{"compound": "(100) tetragonal ScSbO4 surface", "space_group": "I41/amd", "method": "ML-r2SCAN", "ionization potential [eV]": 7.8}
{"compound": "(100) cubic Zr(TeO3)2 surface", "space_group": "Pa-3", "method": "ML-r2SCAN", "surface energy [J/m²]": 0.6}
{"compound": "RbCdAl2As3", "space_group": "Ama2", "system": "(010) surface", "method": "ML-r2SCAN", "ionization potential [eV]": 3.7}
{"compound": "Ca2Mg2Mn3NbO11", "space_group": "P-1", "system": "at 300 K", "method": "ML-r²SCAN+U", "isotopically pure lattice thermal conductivity [W/(m K)]": 5}
{"compound": "amorphous In70Sn16Zn14 oxide", "method": "ML-r2SCAN", "remark": "a learned potential made the glass", "static dielectric constant": 16}
{"compound": "Sr4Bi2O", "space_group": "I4mm", "system": "Bi on O's site", "method": "ML-HSE06", "remark": "further charges may be stable", "transition level above valence band (+1/0) [eV]": 0.7}
{"compound": "monoclinic CsSnSe3S4", "space_group": "C2", "method": "ML-r²SCAN+rVV10", "mean electron effective mass [electron masses]": 1.2}
{"compound": "tetragonal NiCrGa5", "space_group": "P4/mmm", "method": "ML-r2SCAN", "bulk modulus [GPa]": 98}